Machine-learning estimates, not calculations

estimated r2SCAN+rVV10 predicts that I41/amd HfSiO4(101) on C2/m Ca3V2O8(11-2) has a work per unit area to separate the interface into two free surfaces of 1.77 J/m^2.

estimated r2SCAN+rVV10 predicts that R-3m BaTiF6(11-20) on top of Pmn21 Cu2ZnSiS4(010) has a work per unit area to separate the interface into two free surfaces of 0.28 J/m^2.

estimated r2SCAN+rVV10 predicts that Fm-3m HfB12(100) on top of Pm-3m ThTe(110) has a work per unit area to separate the interface into two free surfaces of 2.9 J/m^2.

estimated r2SCAN+rVV10 predicts that Pm-3m PrMg(100) on top of P4/nmm LaSF(101) (remark: this method failed a lab check: work of separation) has a work per unit area to separate the interface into two free surfaces of 1.74 J/m^2.

estimated r2SCAN+rVV10 predicts that P6/mmm YGa2(0001) on top of P63/mmc Cd(0001) has a work per unit area to separate the interface into two free surfaces of 1.92 J/m^2.

estimated r2SCAN+rVV10 predicts that C2/m CoGe(110) on top of Fm-3m CaO(100) (remark: this method failed a lab check: work of separation) has a work per unit area to separate the interface into two free surfaces of 0.84 J/m^2.

estimated r2SCAN+rVV10 gives Pbam Bi2Al4O9(010) on top of F-43m AlP(110) a work per unit area to separate the interface into two free surfaces of 0.79 J/m^2.

estimated r2SCAN+rVV10 predicts that Fm-3m Ir(110) on top of F-43m SiGe(110) (remark: this method failed a lab check: work of separation) has a work per unit area to separate the interface into two free surfaces of 4.87 J/m^2.

estimated r2SCAN+rVV10 predicts that Pm-3m BaSnO3(100) on top of P-4m2 InGaP2(001) [zincblende (100)] has a work per unit area to separate the interface into two free surfaces of 1.42 J/m^2.

estimated r2SCAN+rVV10 predicts that R-3c AlF3(01-12) on top of Ia-3 Sc2O3(100) has a work per unit area to separate the interface into two free surfaces of 1.65 J/m^2.

estimated r2SCAN+rVV10 predicts that Pm-3m LuMg(110) on top of R-3c Ni3C(01-12) has a work per unit area to separate the interface into two free surfaces of 4.08 J/m^2.

estimated r2SCAN+rVV10 gives Pm-3m ScRh3(110) on top of Cmcm YGe3(021) a work per unit area to separate the interface into two free surfaces of 3.99 J/m^2.

estimated r2SCAN+rVV10 gives I4/m Nb4N5(001) on top of Fm-3m HfN(100) a work per unit area to separate the interface into two free surfaces of 3.52 J/m^2.

estimated r2SCAN+rVV10 gives Pnma SrIn2O4(001) on R-3m Th3N4(0001) a work per unit area to separate the interface into two free surfaces of 1.51 J/m^2.

estimated r2SCAN+rVV10 predicts that R-3m MoB2(10-11) on top of Pnma Rb2ZnCl4(011) (remark: this method failed a lab check: work of separation) has a work per unit area to separate the interface into two free surfaces of 0.73 J/m^2.

estimated r2SCAN+rVV10 predicts that R-3m CuInO2(01-12) on top of Cmcm CaPtO3(001) has a work per unit area to separate the interface into two free surfaces of 1.61 J/m^2.